A fitted model's guesses for real and hypothetical materials (not simulated directly):

[ML-r2SCAN meta-GGA] Ca3Fe (R-3m), (01-18) surface: work function Φ = 2.80 eV
[ML-HSE06 hybrid DFT] Fr2Cs3Ag5P5Se15 (No. 2): predicted band gap = 1.82 eV
[ML-r2SCAN meta-GGA] zinc magnesium telluride ZnMg2Te3 (No. 44), (010)-oriented surface: VBM depth below vacuum = 5.95 eV
[an ML model of the study of adsorption in HSE06+D4 (starting from r2SCAN+rVV10's structures)] cobalt oxide Co2O3 (No. 141), (100)-oriented surface: CO adsorption energy (HSE06+D4) = -1.26 eV
[ML-r2SCAN+U] Cu3NiO3F6 (No. 40): conduction-band effective mass = 3.2 m0
[ML-r2SCAN meta-GGA] barium zinc vanadium oxide BaZn2V2O8 (No. 2) (remark: without LO-TO splitting): ω_max(Γ) = 935 cm-1
[ML-r2SCAN, over all directions] BiCu16In8Ga7Se16S16 (No. 1): conduction-band effective mass = 0.125 m0
[ML-r2SCAN+rVV10] Cu (110)/MoSi2N4 monolayer junction: unrelaxed W_sep = 0.52 J m⁻²
[ML-r2SCAN+rVV10 with HSE06 band edges] cubic VN (100)/orthorhombic CdP2 (110) interface (remark: this method failed a lab check): Schottky barrier to the conduction band = 1.10 eV
[ML-r2SCAN meta-GGA] Ce2Fe2Te7Br2O20 (No. 13): conduction-band effective mass = 44 m0
[ML-r2SCAN meta-GGA] amorphous Ta48Ni43Si9 (remark: a learned potential made the glass): formation energy = -0.17 eV atom⁻¹
[ML-RPBE] Ca7Mn6As6PtAu (No. 47), (111)-oriented surface: RPBE-calculated carbon adsorption energy ΔE_C* = 3.07 eV